orthorhombic DyScSe$_{3}$ (Pnma) by ML-HSE06 (remark: 4f levels left out) -> predicted band gap 1.78 eV
trigonal SrZn$_{2}$P$_{2}$(0001)/orthorhombic Cu$_{2}$MgSiSe$_{4}$(010), coincidence cell 2 by ML-r2SCAN+rVV10 with HSE06 band edges -> valence offset (film less substrate) 0.80 eV
triclinic C$_{7}$Li$_{5}$N$_{3}$O$_{2}$ (P$\bar{1}$) by ML-r2SCAN+rVV10 -> hole mass 4.7 m_e
rhombohedral BLa$_{3}$Rh$_{8}$ (R3m) by ML-r2SCAN -> predicted band gap 0.00 eV
amorphous silicon lanthanum oxynitride (Si$_{0.97}$La$_{0.03}$O$_{1.371}$N$_{0.409}$) by ML-r2SCAN (remark: a learned potential made the glass) -> predicted gap with tail states 3.57 eV
amorphous Ge$_{0.6}$Sr$_{0.4}$O$_{1.6}$ gate dielectric on SiGe by ML-r2SCAN with hybrid band edges (remark: a learned potential made the glass; this method failed a lab check) -> electron barrier 1.13 eV
hexagonal GeNi$_{2}$Te (P$\bar{6}$m2) by ML-r2SCAN -> shear modulus 47.0 GPa
Rb3BiV2O8 (P-3m1) by ML-r2SCAN -> shear modulus 21.1 GPa
orthorhombic AgCa$_{2}$Se$_{3}$ (100) (Immm) by ML-r2SCAN+rVV10 -> surface energy 0.57 J/m2
orthorhombic CrN$_{3}$Pr$_{2}$ (Immm) by ML-r2SCAN, quasi-harmonic to first order -> mean linear thermal expansion at 300 K by r2SCAN 8.2 10⁻⁶/K
Be4RuC2N6O9 (P-1) by ML-r2SCAN+rVV10 -> bulk modulus 52 GPa
hexagonal MoP(10$\bar{1}$0)/tetragonal Cu$_{2}$CdGeTe$_{4}$(001) stack by ML-r2SCAN+rVV10 (remark: this method failed a lab check) -> work of separation 0.72 J/m²